The (001) surface plane of Al$_3$Mg in P4/mmm was studied in an ML model of the study of adsorption in HSE06 (starting from r²SCAN's structures), where its adsorption energy E$_{ads}$ of H at the HSE06 level equals -0.05 eV.